Estimates, from a fitted model

Each compound, then its ML-estimated formation enthalpy [eV atom⁻¹]
VTe₆, -0.13
ScBr3, -1.99
HfEr₂, -0.07
LiPr₃B₃BrO₁₁, -2.94
NbTi₂ (space group P6₃/mmc, no. 194), -0.03
SrIn, -0.50
Li2PdF4, -2.51
HfO₀.₀₄N₀.₇₆, -1.78